Al<sub>2</sub>Zn<sub>12</sub>Ni<sub>15</sub>As<sub>2</sub> (P2/m, #10) | ML-r²SCAN | optical dielectric constant (imaginary part, 633 nm) 14
Pd<sub>3</sub>Pt<sub>2</sub>Ba<sub>3</sub> (P4/m, #83) | ML-r²SCAN | optical dielectric constant (imaginary part, 633 nm) 15
Ir<sub>5</sub>RhZr (P4/mmm, #123) | ML-r²SCAN | optical dielectric constant (imaginary part, 633 nm) 29
PdVTaC (P-6m2, #187) | ML-r²SCAN | optical dielectric constant (imaginary part, 633 nm) 24
TaV2In (P4/mmm) | ML-r²SCAN | optical dielectric constant (imaginary part, 633 nm) 26
SnGa<sub>6</sub>Ir<sub>6</sub> (P-31m, #162) | ML-r²SCAN | optical dielectric constant (imaginary part, 633 nm) 16
Ni<sub>9</sub>BeTaB (R3m, #160) | ML-r²SCAN | optical dielectric constant (imaginary part, 633 nm) 29
NbOsIn2 (P4/mmm) | ML-r²SCAN | optical dielectric constant (imaginary part, 633 nm) 19
BiRaSr (P4/nmm, #129) | ML-r2SCAN+rVV10 | optical dielectric constant (imaginary part, 633 nm) 6
Cr<sub>3</sub>WGe<sub>2</sub>C<sub>2</sub> (Cmm2, #35) | ML-r²SCAN | optical dielectric constant (imaginary part, 633 nm) 23
Au<sub>2</sub>La<sub>3</sub>As (P-3m1, #164) | ML-r²SCAN | optical dielectric constant (imaginary part, 633 nm) 12
ZnAsGe<sub>4</sub> (C2/m, #12) | ML-r²SCAN | optical dielectric constant (imaginary part, 633 nm) 12
Hf4Tl2C3 (C2/m) | ML-r²SCAN | optical dielectric constant (imaginary part, 633 nm) 16
Ru<sub>2</sub>NiSc<sub>3</sub> (Cmmm, #65) | ML-r²SCAN | optical dielectric constant (imaginary part, 633 nm) 13
Ru<sub>3</sub>Zr<sub>2</sub>Al (P4/mmm, #123) | ML-r²SCAN | optical dielectric constant (imaginary part, 633 nm) 21
Ir<sub>5</sub>CoFe<sub>4</sub> (P4/mmm, #123) | ML-r²SCAN | optical dielectric constant (imaginary part, 633 nm) 37
Nb2Ni3Ga (P63/mmc) | ML-r²SCAN | optical dielectric constant (imaginary part, 633 nm) 28
Os<sub>3</sub>Ni<sub>2</sub>Ca (P6/mmm, #191) | ML-r²SCAN | optical dielectric constant (imaginary part, 633 nm) 31
Ga<sub>3</sub>Ni<sub>5</sub>U (P4/mmm, #123) | ML-r²SCAN | optical dielectric constant (imaginary part, 633 nm) 18
MgNiSc (Cmcm) | ML-r²SCAN | optical dielectric constant (imaginary part, 633 nm) 17
RhLa<sub>4</sub>Te<sub>3</sub> (Cmmm, #65) | ML-r2SCAN+rVV10 | optical dielectric constant (imaginary part, 633 nm) 5
Y3Rh4Zn (R-3m) | ML-r²SCAN | optical dielectric constant (imaginary part, 633 nm) 12
Zn<sub>2</sub>AgPt (P4/mmm, #123) | ML-r²SCAN | optical dielectric constant (imaginary part, 633 nm) 7
Al<sub>11</sub>Sc<sub>2</sub>La<sub>21</sub>C<sub>12</sub> (P-1, #2) | ML-r²SCAN | optical dielectric constant (imaginary part, 633 nm) 19
Co<sub>3</sub>FeGa<sub>2</sub>La<sub>9</sub>Ca<sub>3</sub> (Immm, #71) | ML-r²SCAN | optical dielectric constant (imaginary part, 633 nm) 20
SnAl<sub>3</sub>Mn<sub>2</sub>In<sub>2</sub> (Cm, #8) | ML-r²SCAN | optical dielectric constant (imaginary part, 633 nm) 29
scandium trialuminide (Pm-3m, #221) | ML-r²SCAN | optical dielectric constant (imaginary part, 633 nm) 34
Ga<sub>2</sub>PdMgY (I-4m2, #119) | ML-r²SCAN | optical dielectric constant (imaginary part, 633 nm) 11
Y<sub>3</sub>N<sub>4</sub>Ge<sub>4</sub> (Immm, #71) | ML-r²SCAN | optical dielectric constant (imaginary part, 633 nm) 7
Ti3NiIr2LiZn2 (Amm2) | ML-r²SCAN | optical dielectric constant (imaginary part, 633 nm) 26
Al<sub>2</sub>Au<sub>4</sub>La (I4/mmm, #139) | ML-r²SCAN | optical dielectric constant (imaginary part, 633 nm) 24
NiPd<sub>2</sub>Sc<sub>2</sub> (C2/c, #15) | ML-r²SCAN | optical dielectric constant (imaginary part, 633 nm) 19